Estimates for ideal, clean interfaces

According to surrogate r2SCAN+rVV10, tetragonal In(001) grown on tetragonal Cu2ZnGeTe4(001) (remark: this method failed a lab check: work of separation) has a work of separation of 0.9 J/m². At the surrogate r2SCAN+rVV10 level, a Cu(001) coating on delafossite-structured PtCoO2(11−20) (remark: this method has passed no lab check, and failed one on pairs that react) shows a work of separation of 2.3 J/m². At the surrogate r2SCAN+rVV10 level, cubic PaN(111) grown on hexagonal SrPd5(0001) shows a work of separation of 5 J/m². According to surrogate r2SCAN+rVV10, cubic SrMnO3(111) grown on rhombohedral MgB9N(0001) has a work of separation of 3.1 J/m². At the surrogate r2SCAN+rVV10 level, tetragonal Gd2BiO2(001) grown on cubic TmAu(110) shows a work of separation of 2.2 J/m². At the surrogate r2SCAN+rVV10 level, trigonal CaCd2As2(10-11) grown on orthorhombic Rb2Se3(110) shows a work of separation of 0.4 J/m². At the surrogate r2SCAN+rVV10 level, orthorhombic TiGe2(111) grown on cubic MgAg(110) shows a work of separation of 1.6 J/m². At the surrogate r2SCAN+rVV10 level, TiAl(101) on MoN(10−10) (δ-MoN structure) (remark: this method has passed no lab check, and failed one on pairs that react) shows a work of separation of 3.4 J/m².